Rough figures, taken from calculations and perturbed at random

When N on the O site beside C in place of one Al atom in alpha-Al2O3 in R-3c is calculated with approximate HSE06 (remark: C_Al–N_O(+4) has rearranged away from the named sites), the thermodynamic charge transition level (+4/0) from the valence band is 1.23 eV.
We ran approximate HSE06 on the nearest-neighbour pair of substitutional Zn on the Al site and a single C atom replacing N in wurtzite AlN (remark: C_N–Zn_Al(+3) has rearranged away from the named sites) and found that its transition level above valence band (+3/0) is 0.87 eV.